* monoclinic LiSr3NiO6 [#15], (010) slab: ML-r2SCAN predicted surface band gap 0.58 eV
* orthorhombic Sr3NdO3Br3 [#62], at T = 300 K: ML-r2SCAN median phonon mean free path for heat conduction 6.1 nm
* monoclinic Ru4H3BC12O12 [#8]: ML-r2SCAN+rVV10 shifted to the HSE06 gap Δn at 589 nm 0.124
* Fe2HfAl [P4/mmm]: ML-r2SCAN predicted Eg (with SOC) 0.00 eV
* rhombohedral Ni2AuBa2Al2 [#166]: ML-r2SCAN longitudinal acoustic velocity 2.88 km/s
* mullite-type NdMn2O5: ML-r2SCAN+U (remark: 4f moments left out) energy of the lowest non-ferromagnetic order relative to the ferromagnetic state -14 meV per magnetic atom
* tetragonal SnGeS4 [#121]: ML-r2SCAN+rVV10 shifted to the HSE06 gap direct absorption edge (α = 1 μm⁻¹) 2.96 eV
* tetragonal Nb4Fe7GePdAu [#139]: ML-r2SCAN S-wave velocity VS 2.69 km/s